{"compound": "SrPbCdO₂I₂", "space_group": "#8", "method": "ML-r2SCAN", "enthalpy of formation [eV/atom]": -1.62}
{"compound": "LiFeZn₂VC₂O₃", "space_group": "#99", "method": "ML-r2SCAN", "B0 [GPa]": 131}
{"compound": "In2WO5", "space_group": "P21", "system": "temperature: 300", "method": "ML-r2SCAN", "isotopically pure average lattice thermal conductivity at 300 K (r2SCAN, BTE) [W/m·K]": 2.38}
{"compound": "CsTaCl₂F₄ (001) surface", "space_group": "#132", "system": "from the bulk band edges", "method": "ML-r2SCAN", "ionization potential (IP) [eV]": 8.02}